formula & space group & case & functional & median MFP of heat-carrying phonons [nm] \\
\hline
Mn$_{2}$(PO$_{4}$)(OH) & P2$_{1}$/c, no. 14 & at a temperature of 300 K & ML-r2SCAN & 19.9 \\